Crystal & Space group & Case & Theory & Remark & Result \\
\hline
ZrCu$_5$/Ge(110) contact & - & - & ML-r2SCAN with HSE06 band edges & this method failed a lab check & n-type SBH 0.4 eV \\
amorphous SiO2/HfO2 with an oxide layer of 50% Ca and 50% Dy, at 3.6×10¹⁴ cations/cm² & - & - & ML-r²SCAN & a learned potential made the glass; this method failed a lab check; the HfO2 is largely crystalline & gate threshold voltage shift -0.66 V \\
strontium zinc niobate (Sr$_3$ZnNb$_2$O$_9$) & P$\bar{3}$m1, no. 164 & - & ML-r2SCANh & - & static dielectric constant κ 66 \\
RbTlPdCl$_4$ & Pmmm, no. 47 & - & ML-r2SCAN+rVV10 & - & average electron effective mass 1.0 m0 \\
Gd$_2$Lu$_3$Si$_{10}$ & Fmm2, no. 42 & - & ML-r²SCAN & - & shear modulus 57 GPa \\
Ta$_2$S$_5$ & Pccn, no. 56 & (001)-oriented surface & ML-r²SCAN & - & E$_{surf}$ 0.1 J m⁻² \\
Y$_2$PaRu$_2$ & C2/c, no. 15 & - & ML-r²SCAN & - & bulk modulus B 93 GPa \\
tetragonal Ba$_2$ZrO$_4$(001) covered by tetragonal SnF$_4$(001) & - & - & ML-r2SCAN+rVV10 & this method failed a lab check & work of separation W$_{sep}$ 0.5 J m⁻² \\
platinum manganese (MnPt) & P$\bar{6}$2m, no. 189 & - & ML-r²SCAN & - & ħω_p 2.9 eV \\
Mg$_6$Sc$_5$Ti$_7$S$_{24}$ & P$\bar{3}$m1, no. 164 & (0001)-oriented surface & ML-r²SCAN & - & E$_{surf}$ 0.6 J m⁻² \\
In$_8$N$_7$Sb & F$\bar{4}$3m, no. 216 & vacancy-mediated In self-diffusion, ion charge: 3, path: the easiest & ML-HSE06 on a learned potential's paths & - & E$_{mig}$ 1.6 eV \\
monolayer WSe2 on Re(10-10) & - & - & ML-r2SCAN+rVV10 & - & W$_{ad}$ (unrelaxed) 1.3 J m⁻² \\
Na$_4$TiTl$_4$O$_6$ & P222$_1$, no. 17 & (010)-oriented surface, from the bulk band edges & ML-r²SCAN & - & ionization potential (IP) 4.2 eV \\
tantalum arsenide (TaAs) & Cmcm, no. 63 & (150)-oriented surface & ML-GGA-PBEsol & - & workfunction 4.4 eV \\
Li$_2$ScHfN$_3$ & P2$_1$/c, no. 14 & neutral vacant N site, N-rich & ML-r²SCAN & - & formation energy E$_f$ 4.2 eV \\
gallium tantalate (GaTaO$_4$) & C2/m, no. 12 & temp. 300 K & ML-r²SCAN & - & lattice thermal conductivity κ$_l$ in the absence of isotopic disorder 9 W m⁻¹ K⁻¹ \\